Machine-learning estimates, not calculations

[estimated r2SCAN+rVV10] Fm-3m TmN(100) on F-43m SiC(110): work of interfacial separation = 1.7 J/m²
[estimated r2SCAN+rVV10] F-43m ZrCoBi(100)/Pm-3m Na3OCl(100): work of interfacial separation = 1.6 J/m²
[estimated r2SCAN+rVV10] I4/mcm Hf2Si(211)/C2/m Nb6C5(110): work of interfacial separation = 4.2 J/m²
[estimated r2SCAN+rVV10] P-3m1 MgBr2(0001)/R-3m RbLuSe2(10-14): work of interfacial separation = 0.2 J/m²
[estimated r2SCAN+rVV10] P63mc MoN(10-10)/I4/mcm SrS2(112) (remark: this method failed a lab check: work of separation): work of interfacial separation = 1.2 J/m²
[estimated r2SCAN+rVV10] C2/m CuAl(10-1)/Fm-3m Pd(100): work of interfacial separation = 4.5 J/m²
[estimated r2SCAN+rVV10] R-3c Ni3C(01-12)/P63/mmc Cr2AlC(0001): work of interfacial separation = 4.8 J/m²
[estimated r2SCAN+rVV10] Fm-3m ScB12(110) on F-43m CdS(110) (remark: this method failed a lab check: work of separation): work of interfacial separation = 1.6 J/m²
[estimated r2SCAN+rVV10] Fm-3m VN(100)/Im-3m W(110): work of interfacial separation = 3 J/m²
[estimated r2SCAN+rVV10] C2/m NbAs2(20-1) on Fm-3m LaH2(110): work of interfacial separation = 1.9 J/m²
[estimated r2SCAN+rVV10] P63/mmc Ti(10-10)/P63/mmc NiAs(10-11): work of interfacial separation = 4.1 J/m²
[estimated r2SCAN+rVV10] Zn(0001)/corundum-type Al2O3(01−12) stack (remark: this method failed a lab check: a work of adhesion's change between two substrates): work of separation (WoS) = 0.7 J/m²